Crystal & Space group & System & Theory & Result \\
\hline
glassy Si-Sr-O-N (cation ratio Si:Sr = 83:17, N/(N+O) = 0.37) & - & - & an ML model of a learned potential & volumetric mass density 2.98 g/cm^3 \\
K3Sr2SbO6 & Fddd & (010) surface & ML-r2SCAN meta-GGA & E$_{surf}$ 0.56 J/m2 \\